A fitted model's guesses for real and hypothetical materials.

Crystal & Space group & System & Functional & Result \\
\hline
Mg1 Te3 Zn2 & Cc & temperature: 300 & ML-r2SCAN+rVV10 & mean lattice thermal conductivity with one isotope of each element at 300 K by the Boltzmann equation in r2SCAN 12.1 W/(m K) \\
H14C17N2O3 & Pm & - & ML-r2SCAN & mean lattice thermal conductivity with one isotope of each element at 300 K by the Boltzmann equation in r2SCAN 1.70 W/(m K) \\
Mg5(O2)(AsO4)3 & P63/m & at 300 K & ML-r2SCAN & isotopically pure lattice thermal conductivity 2.99 W/(m K) \\
As2 Ca3 O8 & R-3m & 300 K & ML-r2SCAN & isotopically pure lattice thermal conductivity 1.59 W/(m K) \\
K2 Li1 O4 V1 & P2_1/m & - & ML-r2SCAN+rVV10 & mean lattice thermal conductivity with one isotope of each element at 300 K by the Boltzmann equation in r2SCAN 1.13 W/(m K) \\
As2 Hf1 O7 & P-1 & 300 K & ML-r2SCAN & isotopically pure lattice thermal conductivity 2.79 W/(m K) \\
B1 F1 Se1 & P3m1 & 300 K & ML-r2SCAN+rVV10 & isotopically pure lattice thermal conductivity 17.9 W/(m K) \\
K2SrOsO6 & I4/m & at 300 K & ML-r2SCAN & isotopically pure lattice thermal conductivity 1.30 W/(m K) \\